Machine-learning estimates, not calculations

compound; symmetry; system; theory; remark; result
wurtzite GaN; -; Ti on Ga's site next to interstitial F; ML-estimated HSE06; shallow levels aren't counted; depth of the +1/0 level below the CBM 2.95 eV
monoclinic HfO2; -; In occupying one Hf site and Nb on the Hf sublattice side by side; ML-estimated HSE06; shallow levels aren't counted; E_C − ε(0/-1) 1.67 eV
Hf0.5Zr0.5O2 in hafnia's polar orthorhombic form, with Hf and Zr in alternate (001) planes; -; Si on Zr's site next to interstitial Li; surrogate HSE06; shallow levels aren't counted; +1/-1 transition level relative to the CBM (downward) 0.73 eV
diamond cubic Si; Fd-3m; interstitial Fe in the first coordination shell of a single Zn atom replacing Si; surrogate HSE06; shallow levels aren't counted; distance of the +1/0 level below the conduction band 0.99 eV